compound & symmetry & case & theory & result \\
\hline
Al4SnSb2Te & I-42m & (102) surface plane & ML-RPBE & ΔE_O (RPBE) -0.72 eV \\
HfTa3In2 & Fmm2 & (100) surface plane & ML-DFT-r2SCAN & H adsorption energy (r2SCAN) -1.06 eV \\
NiTc2 & P63/mmc & (0001) surface & ML-DFT-r2SCAN & adsorption energy of OOH calculated with the r²SCAN functional 2.88 eV \\
TmCrO4F & C2/m & (31-2) surface & an ML model of the study of adsorption in HSE06+D4 (starting from r2SCAN's structures) & energy of adsorption of CO from the D4-corrected HSE06 hybrid functional -0.44 eV \\
Co3ScO4 & Cmcm & (001) surface plane & ML-RPBE & ΔE_C (RPBE) 3.91 eV \\
InPd3Sn2 & P212121 & (001) surface plane & an ML model of the study of adsorption in HSE06+D4 (starting from r2SCAN's structures) & energy of adsorption of CO from the D4-corrected HSE06 hybrid functional -0.81 eV \\
SrS & Pnma & (100) surface & an ML model of the study of adsorption in HSE06 (starting from r2SCAN's structures) & HSE06 adsorption energy of CO -0.21 eV \\
IrSbSe4 & Pnma & (001) surface & ML-RPBE & CH3 adsorption energy (RPBE) 1.26 eV \\